LiInCl4 (Pbcn), (021) surface / ML-r2SCAN+rVV10 / E_surf 0.26 J/m2
FeNi2Ge2 (Cm), (010) surface / ML-DFT-PBEsol / E_surf 1.71 J/m2
monoclinic AuN15Sc21Sr6Te7 (P2, #3), (101) facet / ML-r2SCAN+rVV10 / E_surf 1.01 J/m2
rhombohedral Ca3HSi8 (R-3m, #166), (10-11) facet / ML-DFT-r2SCAN / E_surf 0.98 J/m2
orthorhombic CuMgO4Sb (Imma, #74), (001) facet / ML-DFT-r2SCAN / E_surf 0.80 J/m2
trigonal Cs2F6Zr (P-3m1, #164), (10-12) facet / ML-DFT-r2SCAN / E_surf 0.21 J/m2
tetragonal AgBa4Ga (P4/mmm, #123), (110) facet / ML-r2SCAN+rVV10 / E_surf 0.46 J/m2
tetragonal As32BeGa16Ge8Zn7 (I-42m, #121), (110) facet / ML-DFT-r2SCAN / E_surf 0.73 J/m2
orthorhombic AuPd2Sc (Pmmn, #59), (001) facet / ML-DFT-r2SCAN / E_surf 1.34 J/m2
triclinic La2O7Pb4 (P-1, #2), (10-1) facet / ML-r2SCAN+rVV10 / E_surf 0.34 J/m2
Li10Au3Zn4GaAl2As10 (C2), (131) surface / ML-DFT-r2SCAN / E_surf 0.53 J/m2
triclinic Co5Fe4Sn7Th5 (P-1, #2), (1-20) facet / ML-DFT-r2SCAN / E_surf 1.23 J/m2